Output of a DFT surrogate for materials that may not exist

ML-r2SCAN with hybrid band edges run on a-Al₀.₆Ta₀.₄O₁.₉–single-layer molybdenum disulfide interface (remark: a learned potential made the glass; this method failed a lab check) finished: conduction band offset Ec(insulator) − Ec(semiconductor) = 1.72 eV